crystal & space group & theory & compression modulus [GPa] \\
\hline
orthorhombic Hf$_{9}$TiB$_{4}$C$_{9}$N$_{5}$ & Pnma & ML-r2SCAN meta-GGA & 266 \\
orthorhombic Rb$_{3}$NaMg$_{3}$Zn$_{2}$H$_{14}$ & Amm2 & ML-r2SCAN meta-GGA & 26.9 \\
rhombohedral Li$_{2}$CrTi$_{3}$S$_{8}$ & R$\bar{3}$m & ML-r2SCAN meta-GGA & 66 \\
CaCoAsH & P4/nmm & ML-r2SCAN meta-GGA & 72 \\
La10Tb4Ge3Te11S2 & P63/mmc & ML-r2SCAN+rVV10 & 62 \\
trigonal Sr$_{2}$HfAl$_{15}$AgIr$_{3}$Pt$_{2}$ & P3m1 & ML-r2SCAN meta-GGA & 111 \\
monoclinic LiAl$_{4}$N$_{5}$ & C2/m & ML-r2SCAN meta-GGA & 206 \\
monoclinic YAsO$_{4}$ & P2$_{1}$/c & ML-r2SCAN meta-GGA & 124 \\
monoclinic SrCuMoSe$_{3}$ & P2$_{1}$/m & ML-r2SCAN+rVV10 & 62 \\
rhombohedral In$_{6}$Sn & R$\bar{3}$ & ML-r2SCAN meta-GGA & 39.4 \\
tetragonal MgY$_{2}$Sc & P4/mmm & ML-r2SCAN meta-GGA & 42.6 \\
hexagonal LaPt$_{3}$Cu$_{2}$ & P6/mmm & ML-r2SCAN meta-GGA & 169 \\
Mg6AgPt & Pm & ML-r2SCAN meta-GGA & 59 \\
cubic Tl$_{3}$CdO & Pm$\bar{3}$m & ML-r2SCAN meta-GGA & 46.2 \\
Fe10Sn12Sb6Ru3Pt2 & P4/n & ML-GGA-PBEsol & 127 \\
D03 LaMg$_{3}$ & - & ML-r2SCAN meta-GGA & 39.6 \\
rhombohedral Mg$_{2}$SeCl$_{2}$ & R$\bar{3}$m & ML-r2SCAN+rVV10 & 29.5 \\
AgTl2CrBr6 & Fm-3m & ML-r2SCAN+U & 30.6 \\
Zr8U3Sb2As2P8 & P-1 & ML-r2SCAN meta-GGA & 108 \\
CrMn4Pd & F-43m & ML-r2SCAN meta-GGA & 86 \\
orthorhombic PrZnH & Cmcm & ML-r2SCAN meta-GGA & 61 \\
monoclinic Tl$_{2}$GeO$_{5}$ & C2/c & ML-r2SCAN+U & 113 \\
La8H15C8NO2 & P1 & ML-r2SCAN+rVV10 & 62 \\
tetragonal Ca$_{2}$Ni$_{2}$Ag & P4/mbm & ML-r2SCAN meta-GGA & 60 \\